Values estimated by a neural network for materials that may not exist:

| formula | space group | case | method | surface energy σ [J/m^2] |
|---|---|---|---|---|
| IrBa₃O₅ | Pnma | (101)-oriented surface | ML-r2SCAN | 0.70 |
| VW4 | R-3m | (0001) surface | ML-r2SCAN | 3.72 |
| HfBa₃O₅ | I4/mcm | (110)-oriented surface | ML-r2SCAN | 0.77 |
| Hf4PbC2 | Cmcm | (001) surface | ML-r2SCAN+rVV10 | 1.91 |
| NaGeSb | P6₃mc | (101̄0)-oriented surface | ML-r2SCAN+rVV10 | 0.63 |
| Ti₄Pr₄Te₁₀Se | P3̄m1 | (101̄1)-oriented surface | ML-r2SCAN+rVV10 | 0.65 |
| TiThGe₂ | Pnma | (103)-oriented surface | ML-r2SCAN+rVV10 | 1.49 |
| AlLiRb₂O₃ | C2/m | (111̄)-oriented surface | ML-r2SCAN | 0.46 |